ML estimates for possibly hypothetical materials:

ML-r2SCAN+rVV10 with HSE06 band edges run on NbS2 contact to Bi2Se3 monolayer (remark: this method failed a lab check) finished: n-type barrier height = 0.5 eV